About these data: all values are estimated by a machine-learned model of the named method and are neither calculated nor measured. Some random noise has been added.

The binding energy (neutral pair relative to its separate neutral parts, positive if bound) that ML-HSE06 assigns to WSe2 monolayer with a single Ag adatom sitting right next to F substituting for Se is about 1.27 eV.
Entry for Ti_W–Al_i in 2H-tungsten diselenide (P6_3/mmc): ML-HSE06 binding energy E_b (neutral pair from neutral constituents, isolated defects minus complex) = 1.4 eV.
The value we adopt for the ML-HSE06 binding energy (positive if they attract) (between neutral defects) of the V<sub>O</sub>-Pt<sub>i</sub> complex in cubic In<sub>2</sub>O<sub>3</sub> is about 2.67 eV.
The ML-HSE06 result for the binding energy of the complex (positive if bound) for neutral pair from neutral constituents of a Ni–S defect pair (Ni_i–S_O) in Si2N2O (Cmc2_1, No. 36) is 0.3 eV.
Note on Co on In's site next to W on In's site in bixbyite In2O3 (Ia-3): complex binding energy (neutral defects, energy released on pairing) with ML-HSE06 is -0.1 eV.
When a complex of As substituting for Sc and Ca substituting for Sc in cubic scandia (Ia-3) is treated with ML-HSE06, the E_bind (neutral defects, > 0 is attractive) is 4.7 eV.
Property: binding energy (positive if they attract) (between neutral defects); system: a defect pair of a Na atom occupying a Mg lattice site and a vanadium atom occupying a Mg lattice site in magnesium oxide; ML-HSE06 value: 5.35 eV.
The ML-HSE06 value of the binding energy of the complex (positive means attraction) for neutral defects for a complex of a Sb-on-O substitution and Hf at an interstitial site (Sb_O–Hf_i) in cubic Sc2O3 is 4.13 eV.
With exchange and correlation described by ML-HSE06, the association energy (neutral pair from neutral constituents, positive means attraction) for Sn on Al's site next to interstitial Hf in theta-Al2O3 (C2/m) is 0.90 eV.
Modelling the Mo(Ca)–Naᵢ center in CaF₂ (Fm3̄m, #225) with ML-HSE06, one finds that the association energy (positive means attraction) for neutral defects is 0.8 eV.
For a Ti–Cr defect pair (Ti_i–Cr_i) in rutile (titanium dioxide), the binding energy (energy released on pairing) for neutral pair from neutral constituents expected from ML-HSE06 is -0.6 eV.
Using ML-HSE06, we find that the E_bind for neutral pair from neutral constituents (positive if bound) for the Mo–Pt complex (Mo_Ga–Pt_i) in CuAu-I ordered InGaAs2 (ordered alloy structure) is 1.0 eV.
Checked the ML-HSE06 binding energy (positive if they attract) (between neutral defects) for N on O's site next to interstitial Cu in rutile TiO2 (P42/mnm) and got about 2.6 eV.
Based on ML-HSE06, the binding energy (positive if they attract) (between neutral defects) for As_O–Au_In in InGaZnO4 (P2/m, #10, alloy with ordered site occupancy) is estimated at about 0.6 eV.
